Surrogate-model predictions for known or invented materials (not simulated directly)

We ran ML-HSE06 + SOC on a MgSe0.5Te0.5/CdSe heterostructure grown on GaSb(001) (remark: this method failed a lab check) and found that its conduction band offset Ec(CdSe) − Ec(MgSe0.5Te0.5) is -1.44 eV. We ran ML-HSE06 + SOC on a ZnSe/In0.375Al0.3125Ga0.3125P heterostructure grown on GaAs(001) (remark: this method failed a lab check) and found that its conduction band offset Ec(In0.375Al0.3125Ga0.3125P) − Ec(ZnSe) is 0.13 eV. We ran ML-HSE06 + SOC on a GaP/GaAs0.25P0.6875Sb0.0625 heterostructure grown on GaAs(001) (remark: this method failed a lab check) and found that its conduction band offset Ec(GaAs0.25P0.6875Sb0.0625) − Ec(GaP) is 0.18 eV. We ran ML-HSE06 + SOC on an InAs0.5625P0.4375/In0.25Al0.25Ga0.5As0.6875Sb0.3125 heterostructure grown on InAs(001) (remark: this method failed a lab check) and found that its conduction band offset Ec(In0.25Al0.25Ga0.5As0.6875Sb0.3125) − Ec(InAs0.5625P0.4375) is 0.32 eV.